Estimated by a model fitted to DFT

crystal & symmetry & system & theory & remark & result \\
\hline
4H-silicon carbide & P6$_3$mc, hexagonal & K–vacancy defect pair (K$_{Si}$–Vac$_{C}$) & ML-HSE06 & - & binding energy (positive if they attract) (between neutral defects) 6.37 eV \\
gallium arsenide & - & Cd–K defect pair (Cd$_{Ga}$–K$_{i}$) & surrogate HSE06 & - & binding energy (positive if they attract) (Fermi level at the valence band's top) 0.44 eV \\
gallium nitride & - & La–Mg defect pair (La$_{Ga}$–Mg$_{Ga}$) & ML-predicted HSE06 & shallow levels aren't counted & transition level above valence band (0/-1) 0.8 eV \\
cadmium telluride & - & Ca–Mn defect pair (Ca$_{Cd}$–Mn$_{Cd}$) & estimated HSE06 & - & binding energy (positive if they attract) (Ca_Cd(0) + Mn_Cd(0) → Ca_Cd–Mn_Cd(0)) 0.11 eV \\
beta-silicon nitride & - & Hf–Be defect pair (Hf$_{Si}$–Be$_{i}$) & surrogate HSE06 & - & binding energy (positive if they attract) (Hf_Si(0) + Be_i(+2) → Hf_Si–Be_i(+2)) 0.46 eV \\
ZrSiO4 & I41/amd & Br on O's site next to P on Si's site & ML-estimated HSE06 & - & binding energy (positive if they attract) (between neutral defects) 2.24 eV \\
α-alumina & - & B–Li defect pair (B$_{Al}$–Li$_{Al}$) & ML-estimated HSE06 & shallow levels aren't counted & transition level above valence band (+1/0) 0.84 eV \\
aluminum nitride & - & P–H defect pair (P$_{Al}$–H$_{i}$) & ML-predicted HSE06 & shallow levels aren't counted & transition level below conduction band (-1/-3) 0.2 eV \\
HfZrO4 & Pc & B on Hf's site next to Sc on Hf's site, an ordered alloy & ML-HSE06 & shallow levels aren't counted & transition level below conduction band (-2/-3) 0.22 eV \\
Cu2O & Pn-3m & Al on Cu's site next to a vacancy of O & ML-HSE06 & - & binding energy (positive if they attract) (Fermi level at the valence band's top) -0.35 eV \\
rutile germanium dioxide & P4$_2$/mnm, tetragonal & As–Be defect pair (As$_{Ge}$–Be$_{Ge}$) & surrogate HSE06 & - & binding energy (positive if they attract) (As_Ge(+1) + Be_Ge(0) → As_Ge–Be_Ge(+1)) 0.36 eV \\
germanium & - & diffusion of Ge-site Sr via Ge vacancies, 2+ charge state & ML-predicted HSE06 & - & migration barrier 2.06 eV \\
monoclinic HfO2 & P21/c & Li on Hf's site next to Sc on Hf's site & surrogate HSE06 & shallow levels aren't counted & transition level below conduction band (+1/0) 5.11 eV \\
2H-WSe2 & P63/mmc & Cl on Se's site next to Sr on W's site & surrogate HSE06 & - & binding energy (positive if they attract) (Cl_Se(+1) + Sr_W(-1) → Cl_Se–Sr_W(0)) 1.48 eV \\
cubic indium oxide & - & Be–H defect pair (Be$_{i}$–H$_{i}$) & ML-predicted HSE06 & - & binding energy (positive if they attract) (Fermi level at the host's own trapped hole's level) -0.59 eV \\
zinc oxide & - & N–Zn defect pair (N$_{i}$–Zn$_{i}$) & estimated HSE06 & - & binding energy (positive if they attract) (between neutral defects) 2.81 eV \\
sphalerite (zinc sulfide) & - & Be–Na defect pair (Be$_{Zn}$–Na$_{Zn}$) & ML-HSE06 & - & binding energy (positive if they attract) (Fermi level at mid-gap) 0.18 eV \\
magnesium oxide & - & B–I defect pair (B$_{Mg}$–I$_{O}$) & ML-estimated HSE06 & - & binding energy (positive if they attract) (Fermi level at mid-gap) 1.26 eV \\
disilicon dinitride oxide & Cmc2$_1$, orthorhombic & Cl–Nb defect pair (Cl$_{O}$–Nb$_{Si}$) & estimated HSE06 & shallow levels aren't counted & transition level above valence band (+1/0) 3.19 eV \\
β-gallium oxide & C2/m, monoclinic & Al–Mn defect pair (Al$_{Ga}$–Mn$_{i}$) & ML-estimated HSE06 & - & binding energy (positive if they attract) (Al_Ga(0) + Mn_i(+3) → Al_Ga–Mn_i(+3)) 0.03 eV \\
indium phosphide & - & F–Ga defect pair (F$_{P}$–Ga$_{In}$) & ML-predicted HSE06 & shallow levels aren't counted & transition level above valence band (+2/0) 0.91 eV \\
monoclinic ZrO2 & P21/c & C on O's site next to a vacancy of Zr & ML-HSE06 & shallow levels aren't counted & transition level above valence band (-1/-2) 4 eV \\
zinc-blende AlAs & F-43m & Li on Al's site next to Te on As's site & ML-HSE06 & - & binding energy (positive if they attract) (Li_Al(-1) + Te_As(+1) → Li_Al–Te_As(0)) 0.87 eV \\
gallium antimonide & - & Mn hopping between interstitial positions, 2+ charge state & ML-predicted HSE06 & - & migration barrier 0.62 eV \\